# Approximate values from a learned model for possibly hypothetical materials (not simulated directly)

formula & space group & method & ε(0) \\
\hline
K2HgUI6 & R3 & ML-r2SCAN+U and HSE06 & 7.5 \\